# Properties predicted by machine learning for known or invented materials

1. Ta on AlGaN2(10-10): ML-DFT (r2SCAN) interface energy 0.42 J/m²
2. hexagonal Ra5Bi3 (P6_3/mcm, #193): ML-DFT (r2SCAN) energy of formation -1.02 eV per atom
3. PtP2(110) [Pa-3] deposited on Sc2S3(001) [Fddd]: ML-r2SCAN+rVV10 with HSE06 band edges valence offset (film less substrate) 0.72 eV
4. trigonal ZnGe2P2 (P-3m1, #164): ML-r2SCAN+rVV10 bulk modulus 70 GPa
5. amorphous Zn38Ge30Mg24Sn8 oxide: ML-r2SCAN+rVV10 (remark: a learned potential made the glass) formation energy -1.96 eV/atom
6. NiGeAsO6 (P-31c): ML-r2SCAN+U plasma frequency 1.28 eV
7. U2Cu3Zn (P63/mmc), (11-22) surface: ML-DFT (r2SCAN) work function 3.48 eV
8. triclinic Sr3As3N(-111) surface (P1, #1), from the bulk band edges: ML-r2SCAN+rVV10 ionization potential 3.55 eV
9. largely disordered SrTc/a-ZrO2, interfacial oxygen 7 nm⁻²: ML-DFT (r2SCAN) (remark: a learned potential made the glass) unrelaxed work of separation 3.20 J/m²
10. hexagonal Ca5(AsO4)3(O2) (P6_3/m, #176): ML-DFT (r2SCAN) predicted band gap 0.10 eV
11. tetragonal BaCaHfO4 (I4mm, #107): ML-DFT (r2SCAN) shear modulus 65 GPa
12. orthorhombic LaInOSe2 (Aem2, #39): ML-hybrid DFT (HSE06) electronic permittivity 6.83